Rough figures, taken from calculations and perturbed at random

Compound	Symmetry	Case	Functional	(3+/2+) charge transition level above the VBM [eV]
monoclinic HfO₂	P2₁/c	copper-zirconium pair (Cuᵢ–Zr(Hf))	approximate HSE06	0.46